Surrogate-model predictions

## rhombohedral Sb₂Te₃ (0001) covered by SiO₂ (100) [P4₃2₁2]
ML-predicted r2SCAN+rVV10 results
work of interfacial separation: 0.66 J/m2

## cubic SrTe (100) covered by tetragonal WSi₂ (101)
ML-predicted r2SCAN+rVV10 results
remark: this method failed a lab check: work of separation
work of interfacial separation: 0.69 J/m2

## orthorhombic CaAg (111) covered by rhombohedral Bi (0001)
ML-predicted r2SCAN+rVV10 results
work of interfacial separation: 0.93 J/m2

## rhombohedral Bi₂Te₃ (0001) covered by face-centered cubic Au (111)
ML-predicted r2SCAN+rVV10 results
remark: this method failed a lab check: work of separation
work of interfacial separation: 0.69 J/m2

## tetragonal Nb₅Se₄ (110) covered by orthorhombic Pd₃Te₂ (010)
ML-predicted r2SCAN+rVV10 results
work of interfacial separation: 1.44 J/m2

## cubic Cs₂SnCl₆ (111) covered by pyrochlore Bi₂Ir₂O₇ (111)
ML-predicted r2SCAN+rVV10 results
remark: this method failed a lab check: work of separation
work of interfacial separation: 0.73 J/m2

## hexagonal Tc (0001) covered by cubic LaMg (111)
ML-predicted r2SCAN+rVV10 results
work of interfacial separation: 2.94 J/m2

## interface between Na (110) and CaTiO₃ (001) (orthorhombic perovskite type)
ML-predicted r2SCAN+rVV10 results
remark: this method failed a lab check: a work of adhesion's change between two substrates
work of separation (WoS): 0.69 J/m2

## monoclinic YTaO₄ (001) covered by B2 TlCl (110)
ML-predicted r2SCAN+rVV10 results
work of interfacial separation: 0.66 J/m2

## hexagonal Nb₂GaC (0001) covered by pyrite-type PdAs₂ (111)
ML-predicted r2SCAN+rVV10 results
work of interfacial separation: 3.91 J/m2

## tetragonal PrSF (001) covered by hexagonal WC (10-11)
ML-predicted r2SCAN+rVV10 results
remark: this method failed a lab check: work of separation
work of interfacial separation: 2.03 J/m2

## orthorhombic PdSe₂ (001) covered by hexagonal MoP (10-11)
ML-predicted r2SCAN+rVV10 results
remark: this method failed a lab check: work of separation
work of interfacial separation: 1.61 J/m2

## Ca(001) on RuSi(110) (caesium chloride structure)
ML-predicted r2SCAN+rVV10 results
remark: this method has passed no lab check, and failed one on pairs that react
work of separation (WoS): 2.07 J/m2

## monoclinic In₂Ge₂O₇ (010) covered by CrSi2-type TaGe₂ (0001)
ML-predicted r2SCAN+rVV10 results
remark: this method failed a lab check: work of separation
work of interfacial separation: 1.92 J/m2

## bct In (001) covered by tetragonal Hf₂Si (211)
ML-predicted r2SCAN+rVV10 results
work of interfacial separation: 2.15 J/m2

## β-Ta₂N (10-10) covered by tetragonal Ta₅Ge₃ (110)
ML-predicted r2SCAN+rVV10 results
work of interfacial separation: 4.66 J/m2